Surrogate-model predictions

Compound	Case	Theory	Result
SiC	interstitial Co with charge 0, 3C	surrogate HSE06	migration enthalpy 1.81 eV
α-Al2O3	Sb_Al-Cu_i pair	estimated HSE06	association energy for Sb_Al(-2) + Cu_i(+1) → Sb_Al–Cu_i(-1) 1.96 eV